Surrogate-model predictions

Formula & Method & Remark & Work of separation [J/m²] \\
\hline
K$_{2}$Se(111) (Fm-3m)/Sr$_{3}$Ti$_{2}$O$_{7}$(001) (I4/mmm) & ML-estimated r2SCAN+rVV10 & - & 0.4 \\
NdB$_{6}$(111) (Pm-3m)/Ca(111) (Fm-3m) & ML-estimated r2SCAN+rVV10 & - & 1.5 \\
Fm-3m Ca(110) on P6/mmm ScB2(11-20) & ML-estimated r2SCAN+rVV10 & - & 2.2 \\
Bi$_{2}$Ru$_{2}$O$_{7}$(111) (Fd-3m)/RbLuSe$_{2}$(0001) (R-3m) & ML-estimated r2SCAN+rVV10 & this method failed a lab check: work of separation & 0.5 \\
Fm-3m NaI(100)/Fm-3m Cs₂PtCl₆(100) & ML-estimated r2SCAN+rVV10 & - & 0.1 \\
Pm-3m TaIr3(110) on Fd-3m LaRh2(110) & ML-estimated r2SCAN+rVV10 & - & 5.1 \\
Re(0001) (P6$_{3}$/mmc)/Nb$_{3}$B$_{4}$(001) (Immm) & ML-estimated r2SCAN+rVV10 & - & 4.8 \\
Pd$_{2}$Ge(10-10) (P-62m)/HfO$_{2}$(110) (Fm-3m) & ML-estimated r2SCAN+rVV10 & this method failed a lab check: work of separation & 1.3 \\
Au(111) (Fm-3m)/Cu$_{3}$Al(001) (Pmmn) & ML-estimated r2SCAN+rVV10 & - & 2.7 \\
Pb(111) on Sr2TiO4(001) (K2NiF4 structure) & ML-estimated r2SCAN+rVV10 & this method failed a lab check: a work of adhesion's change between two substrates & 0.5 \\
P6/mmm MgB2(10-11) on Fm-3m Li3Sb(110) & ML-estimated r2SCAN+rVV10 & this method failed a lab check: work of separation & 1.1 \\
MgAu(110) (Pm-3m)/ThNi$_{2}$(10-11) (P6/mmm) & ML-estimated r2SCAN+rVV10 & - & 2.2 \\